Surrogate-model predictions

At the ML-predicted r2SCAN+rVV10 level, hexagonal Ti₃Se₄(101̄0)/SiO₂(100) (I4̄2d) (remark: this method failed a lab check: work of separation) shows a work of separation (WoS) of 2 J/m^2.

At the ML-predicted r2SCAN+rVV10 level, rhombohedral Ga₂O₃(101̄1)/tetragonal BaTe₃(100) shows a work of separation (WoS) of 0.9 J/m^2.

At the ML-predicted r2SCAN+rVV10 level, Tl(0001) on Al2SiO5(001) (andalusite structure) (remark: this method failed a lab check: a work of adhesion's change between two substrates) shows an interfacial cleavage energy of 0.5 J/m^2.

At the ML-predicted r2SCAN+rVV10 level, orthorhombic ScSi(010)/chalcopyrite MgGeP₂(110) (remark: this method failed a lab check: work of separation) shows a work of separation (WoS) of 1.7 J/m^2.

According to ML-predicted r2SCAN+rVV10, Li(110) on Pd₂Si(101̄1) (remark: this method has passed no lab check, and failed one on pairs that react) has an interfacial cleavage energy of 2.3 J/m^2.

According to ML-predicted r2SCAN+rVV10, fcc Cu(110)/rhombohedral RbPrSe₂(101̄4) (remark: this method failed a lab check: work of separation) has a work of separation (WoS) of 1 J/m^2.

According to ML-predicted r2SCAN+rVV10, cubic AlP(110)/cubic ZnSe(100) has a work of separation (WoS) of 1.1 J/m^2.

According to ML-predicted r2SCAN+rVV10, Pmmn TaNi3(010) on R-3m BaSiF6(10-10) (remark: this method failed a lab check: work of separation) has a work of separation (WoS) of 0.5 J/m^2.

At the ML-predicted r2SCAN+rVV10 level, cubic Ni₃Ge(111)/tetragonal ZnSnAs₂(110) (remark: this method failed a lab check: work of separation) shows a work of separation (WoS) of 1.8 J/m^2.

At the ML-predicted r2SCAN+rVV10 level, hexagonal Mo₂GaC(101̄0)/body-centered cubic Mo(100) shows a work of separation (WoS) of 3.8 J/m^2.

At the ML-predicted r2SCAN+rVV10 level, hexagonal Co(101̄0)/monoclinic MgV₂O₆(001) (remark: this method failed a lab check: work of separation) shows a work of separation (WoS) of 1.4 J/m^2.

At the ML-predicted r2SCAN+rVV10 level, Pnnm FeP2(010) on R-3 MgPdF6(0001) shows a work of separation (WoS) of 3.1 J/m^2.

According to ML-predicted r2SCAN+rVV10, cubic ScS(100)/tetragonal ZrS(001) has a work of separation (WoS) of 1 J/m^2.

According to ML-predicted r2SCAN+rVV10, P-6m2 ZrTe(10-10) on P63/mmc Re(0001) has a work of separation (WoS) of 1.8 J/m^2.

At the ML-predicted r2SCAN+rVV10 level, monoclinic CoGe(100)/rhombohedral Al₂O₃(011̄2) (remark: this method failed a lab check: work of separation) shows a work of separation (WoS) of 1 J/m^2.

According to ML-predicted r2SCAN+rVV10, hexagonal HfB₂(112̄0)/tetragonal Ni₂B(101) has a work of separation (WoS) of 4.5 J/m^2.

At the ML-predicted r2SCAN+rVV10 level, tetragonal WSi₂(001)/hexagonal AuSn(101̄0) shows a work of separation (WoS) of 1.9 J/m^2.

At the ML-predicted r2SCAN+rVV10 level, P-6m2 MoP(0001) on I4/mcm Zr2Si(101) shows a work of separation (WoS) of 4.1 J/m^2.

At the ML-predicted r2SCAN+rVV10 level, monoclinic Sr₂Ru₃O₁₀(101̄)/B2 LiTl(100) shows a work of separation (WoS) of 3.2 J/m^2.

According to ML-predicted r2SCAN+rVV10, tetragonal HfSiS(001)/chalcopyrite CuInTe₂(110) (remark: this method failed a lab check: work of separation) has a work of separation (WoS) of 0.2 J/m^2.

According to ML-predicted r2SCAN+rVV10, cubic Laves phase YRh₂(100)/hexagonal La(0001) has a work of separation (WoS) of 3.4 J/m^2.

At the ML-predicted r2SCAN+rVV10 level, tetragonal YSi₂(103)/rhombohedral Sr₂NI(101̄4) (remark: this method failed a lab check: work of separation) shows a work of separation (WoS) of 1.1 J/m^2.

According to ML-predicted r2SCAN+rVV10, R-3m Bi(0001) on Fm-3m NiSi2(110) has a work of separation (WoS) of 0.7 J/m^2.

At the ML-predicted r2SCAN+rVV10 level, hexagonal Co(101̄0)/cubic LaTe(100) shows a work of separation (WoS) of 2.1 J/m^2.

According to ML-predicted r2SCAN+rVV10, hexagonal Dy(101̄0)/cubic SrO(100) (remark: this method failed a lab check: work of separation) has a work of separation (WoS) of 1.2 J/m^2.

According to ML-predicted r2SCAN+rVV10, cubic LaMg(100)/cubic Cu₃Au(100) has a work of separation (WoS) of 2.5 J/m^2.

According to ML-predicted r2SCAN+rVV10, hexagonal ZrB₂(112̄0)/bct In(001) has a work of separation (WoS) of 2 J/m^2.

According to ML-predicted r2SCAN+rVV10, trigonal Ag₂F(101̄0)/cubic ZnTe(110) (remark: this method failed a lab check: work of separation) has a work of separation (WoS) of 0.8 J/m^2.

According to ML-predicted r2SCAN+rVV10, monoclinic AlGa₃N₄(010) [wurtzite (11-20)]/cubic PrN(100) has a work of separation (WoS) of 2.2 J/m^2.

According to ML-predicted r2SCAN+rVV10, orthorhombic Sr₂In₂O₅(100)/cubic InP(100) has a work of separation (WoS) of 2.7 J/m^2.

According to ML-predicted r2SCAN+rVV10, orthorhombic Y₃TaO₇(010)/orthorhombic BiVO₄(010) has a work of separation (WoS) of 1.3 J/m^2.

According to ML-predicted r2SCAN+rVV10, Cmcm LaRh(010) on Fm-3m Al(111) has a work of separation (WoS) of 2.1 J/m^2.